Estimates, from a fitted model

# ML-estimated thermal conductivity [W/(m K)]; ML-estimated highest phonon frequency [cm⁻¹]
ZrN2: 27 883
Li5KTe3: 2.5 338
InAs0.59Sb0.41: 7.7 216
ZnAg2Se2O8 (P2/c, monoclinic): 1.1 888
Ag8Cd3GeS9: 0.36 382
Ga3Y2Tb9Ge2O25: 2.3 761
Li2CsAs (Fm-3m, cubic): 1.8 375
Ga4As3S: 10 331
Sn3Mg3Yb2As8: 2.1 281
V0.909Si0.8B1.2: 34 781
Hg0.21Cd0.79Te: 1.3 156
NbGdSr2O6: 2.2 763
Ag2GeO3: 1.2 793
BaSr(SiO3)2: 1.6 1071
CeKTe4 (P4/nbm): 1.0 186
RuBiNb: 8 218
Cd2Si (Fm-3m, cubic): 10 202
LiLuW2O8 (C2/c, monoclinic): 3.0 934
WK4O5 (P-1, triclinic): 1.5 783
BeSiAg2Se4: 0.52 511
Cd0.63Sr0.37F2: 2.0 370
ClFeBi: 1.7 283
Co2CdSe4: 2.3 276
AlY3O6: 4.8 738